ML estimates for known or invented materials.

compound	symmetry	method	imaginary part of the dielectric constant due to interband transitions at 5 eV
Sc18Zr15Hf2Ge21	R-3m, no. 166	ML-r²SCAN	10
GaNi11AsPd3	P4/mmm, no. 123	ML-r²SCAN	6.2
BaY6Fe9Ge6	P6/mmm	ML-r²SCAN	7.8
Rh2Au5	Pbca, no. 61	ML-r²SCAN	5.6
NiTa3	Cmmm, no. 65	ML-r²SCAN	13
Cu2Pd2Ba3	C2/m, no. 12	ML-r²SCAN	3.8
Zn2Mg4Ca24Ge3	Imm2, no. 44	ML-r²SCAN	3.1
InAg6SnGe2Au8	P4mm, no. 99	ML-r²SCAN	4.8
NiBa4Mg2Ge3	P-4m2, no. 115	ML-r²SCAN	5.2
Cu2SnSiAs4	I-4	ML-r²SCAN	10
Ag3RuSc2Si4	P-4m2, no. 115	ML-r²SCAN	8.3
CoMg3	P63cm, no. 185	ML-r²SCAN	2.9
Ti6Ga5Ag	C2/m, no. 12	ML-r²SCAN	12
Fe2GaMn2Ca2As2	F-43m, no. 216	ML-r²SCAN	7.6
YSrO	C2/m, no. 12	ML-r2SCAN+rVV10	1.8
Sn7Cu2Sr3	Cmmm, no. 65	ML-r²SCAN	5.3
PtLu2	Pnma, no. 62	ML-r²SCAN	8.3
Hf2WRu5Ca2	P4/mbm	ML-r²SCAN	11
Ir3Ca2	Cmce, no. 64	ML-r²SCAN	6.8
RhPu	Fm-3m, no. 225	ML-r2SCAN+rVV10	10
La6PdIn2	P-62m	ML-r²SCAN	5.8
PaZnInRh2	Ia-3d	ML-r²SCAN	9
MnW5V4	P4/mmm, no. 123	ML-r²SCAN	19
Gd2Mg4AlGeB4	Cmmm	ML-r²SCAN	7.1
AlRh3Au2	C2/c, no. 15	ML-r²SCAN	6.0
Pt3RhSc3Ge2	P-62m, no. 189	ML-r²SCAN	10
V2TiAl	P21/m	ML-r²SCAN	7.8
Y2PdLa2	C2/m, no. 12	ML-r²SCAN	5.2
In9Pd4Tb11	Cmmm, no. 65	ML-r²SCAN	7.1
Ru4Nb3Pr	P21/m, no. 11	ML-r²SCAN	13
Be2Np	P4/mmm, no. 123	ML-r²SCAN	7.6
Rh4Hf3Sc	Pmmm, no. 47	ML-r²SCAN	14